Estimated by a model fitted to DFT

Within surrogate r2SCAN+rVV10, Ir(111)/Ta-ended TaN(10−12) (tungsten carbide type) (remark: this method has passed no lab check, and failed one on pairs that react) is found to have an ideal work of separation (W<sub>sep</sub>) of 5.48 J m⁻².
Cr<sub>3</sub>C<sub>2</sub>(100)/LaYO<sub>3</sub>(100) was studied in surrogate r2SCAN+rVV10 (remark: this method failed a lab check: work of separation), where its separation work equals 2.14 J m⁻².
ScSi(001)/TiSi<sub>2</sub>(111) (Fddd) was studied in surrogate r2SCAN+rVV10, where its separation work equals 2.24 J m⁻².
Within surrogate r2SCAN+rVV10, I41/a BaWO4(112) on P-4m2 Si3Ge(110) [diamond structure (100)] is found to have a separation work of 0.97 J m⁻².
Ag(100)/CuAu(110) was studied in surrogate r2SCAN+rVV10, where its separation work equals 2.46 J m⁻².
Sn(110)/Ta<sub>2</sub>C(0001) was studied in surrogate r2SCAN+rVV10, where its separation work equals 3.28 J m⁻².
Within surrogate r2SCAN+rVV10, Ru<sub>4</sub>Si<sub>3</sub>(001)/HfS<sub>2</sub>(0001) (remark: this method failed a lab check: work of separation) is found to have a separation work of 0.75 J m⁻².
Within surrogate r2SCAN+rVV10, MgSiN<sub>2</sub>(100)/KO(010) is found to have a separation work of 0.7 J m⁻².
MgB<sub>2</sub>(0001)/CuAl<sub>2</sub>(110) was studied in surrogate r2SCAN+rVV10, where its separation work equals 3.82 J m⁻².
Within surrogate r2SCAN+rVV10, NbPd<sub>3</sub>(112)/CaTiO<sub>3</sub>(001) (remark: this method failed a lab check: work of separation) is found to have a separation work of 1.85 J m⁻².
Ru(10-11)/V<sub>5</sub>Si<sub>3</sub>(100) was studied in surrogate r2SCAN+rVV10, where its separation work equals 5.44 J m⁻².
Within surrogate r2SCAN+rVV10, TiAl(101)/tetragonal YSi<sub>2</sub>(001) is found to have a separation work of 3 J m⁻².
Within surrogate r2SCAN+rVV10, Fm-3m ScSe(100) on Fm-3m PbS(100) (remark: this method failed a lab check: work of separation) is found to have a separation work of 0.44 J m⁻².
La(001)/rock salt-type LiF(110) was studied in surrogate r2SCAN+rVV10 (remark: this method failed a lab check: a work of adhesion's change between two substrates), where its ideal work of separation (W<sub>sep</sub>) equals 0.62 J m⁻².
I41md NbAs(001) on Pm-3m TmAu(111) was studied in surrogate r2SCAN+rVV10, where its separation work equals 3.01 J m⁻².
Within surrogate r2SCAN+rVV10, Mo<sub>2</sub>N(001)/La<sub>2</sub>O<sub>2</sub>Se(0001) (remark: this method failed a lab check: work of separation) is found to have a separation work of 1.27 J m⁻².